compound, symmetry, case, functional, remark, result
TlBaLaSi3O9, "P-1, triclinic", -, ML-DFT (r2SCAN), -, predicted band gap 4.52 eV
Y4NiZr3O12, P-1, -, ML-r2SCAN+U, -, hole mass 5.7 m_e
GaTe4Mo4I4, "P1, triclinic", -, ML-r2SCAN+rVV10, -, predicted band gap 0.67 eV
Zn (0001)/LiF (110), -, -, ML-r2SCAN+rVV10 with HSE06 band edges, -, electron barrier 5.71 eV
Ba5Ca2Ta3O15, "Aea2, orthorhombic", -, ML-DFT (r2SCAN), -, energy of formation -3.20 eV per atom
a-Te0.51Bi0.22W0.15La0.12O1.98, -, -, ML-r2SCAN with HSE06's shift, a learned potential made the glass; this method failed a lab check, predicted Tauc gap 3.66 eV
Ba2Sc2Te5, Cmcm, -, ML-DFT (r2SCAN), -, bulk modulus 37.1 GPa
ZnAl2O4, "Fd-3m, cubic", vanadium dopant on a Zn site, ML-r2SCAN with HSE06 band edges, further charges may be stable, transition level above valence band (+1/0) 4.61 eV
YSc2Ga2, P4/mbm, (100) surface, ML-DFT (r2SCAN), -, work function 3.46 eV
C6H16GaNO, "P21, monoclinic", -, ML-DD-r2SCANH with spin-orbit coupling, -, predicted band gap 8.49 eV
GeTa(PO4)3, R3c, -, ML-PBE0, -, energy of formation -2.39 eV per atom
Hg2H2Te, "P-3m1, trigonal", -, ML-hybrid DFT (HSE06), -, energy of formation 0.05 eV per atom
TiS2, P-3m1, Ga on Ti's site, ML-r2SCAN+rVV10 with HSE06 band edges, further charges may be stable, transition level above valence band (0/-1) 0.00 eV
H24C13S2N8, "P42mc, tetragonal", -, ML-r2SCAN+rVV10, -, bulk modulus 13.5 GPa
Mn5Br2F5, P-1, -, ML-DFT (r2SCAN), -, hole mass 5.0 m_e
P21/c TaON (100) covered by Cmce Bi2TeO6 (010), -, -, ML-r2SCAN+rVV10 with HSE06 band edges, -, valence offset (film less substrate) -0.73 eV